Within ML-r²SCAN+rVV10 shifted to the HSE06 gap, BaAu<sub>2</sub>BTeS<sub>3</sub> in P1 is found to have a birefringence at 589 nm of 0.67.

Within ML-DFT (r2SCAN), B<sub>2</sub>Ga<sub>4</sub>S<sub>9</sub> in P-3c1 (at 300 K) is found to have a median speed (heat carriers) of 2.94 km/s.

Ti<sub>4</sub>Si<sub>7</sub>SbPd<sub>6</sub> in P6<sub>3</sub>/mmc was studied in ML-DFT (r2SCAN), where its rms Fermi velocity equals 2.90 ×10⁵ m/s.

Within ML-DFT (r2SCAN), Fe<sub>4</sub>Al<sub>3</sub>Zn in I4/mmm is found to have a magnetisation of 0.010 T.

Within ML-r²SCAN+rVV10 and r²SCAN, Bi4Te5O in Cm is found to have an electron polaron binding of 9 meV.

CeZn<sub>3</sub> in Pnma was studied in ML-DFT (r2SCAN), where its cohesive energy equals 2.41 eV/atom.

ordered AgAl<sub>0.5</sub>Ga<sub>0.5</sub> in I4/mmm was studied in ML-DFT (r2SCAN), where its width of hyperbolic range equals 0.000 eV.

Sr<sub>2</sub>LaTaO<sub>6</sub> in C2/m was studied in ML-r²SCAN+SOC, where its conduction spin splitting equals 0.0 meV.

Li<sub>2</sub>Ba<sub>2</sub>SrMg<sub>4</sub>F<sub>20</sub> in P2<sub>1</sub>/c was studied in ML-DFT (r2SCAN), where its hole density of states mass equals 12.6 m_e.

Ho(TeO<sub>3</sub>)Cl in Pnma was studied in ML-r²SCAN shifted to the HSE06 gap, where its Abbe number equals 33.8.

Within ML-r²SCAN+rVV10, the HfC(110) (rock salt structure)–Rh(001) interface (remark: this method failed a lab check) is found to have a contact angle of 47 degrees.

Zr6Sn3O2N in C2/m was studied in ML-DFT (r2SCAN), where its states at the Fermi level equals 0.454 per eV per atom.

Within ML-r²SCAN+U, pyrochlore Gd<sub>2</sub>Mn<sub>2</sub>O<sub>7</sub> is found to have an elastic constant (C44) of 114.2 GPa.

MgGe<sub>3</sub>Br<sub>8</sub> in R-3m was studied in ML-r²SCAN+rVV10 shifted to the HSE06 gap, where its onset of direct absorption at 10 per μm equals 3.95 eV.

C<sub>11</sub>H<sub>15</sub>N<sub>3</sub>O<sub>7</sub> in P-1 was studied in ML-r²SCAN+rVV10, where its predicted least direct gap equals 2.82 eV.

Within ML-hybrid DFT (HSE06), Rb<sub>4</sub>PuUNiPt<sub>2</sub>Se<sub>10</sub> in P-1 is found to have a predicted least direct gap of 1.41 eV.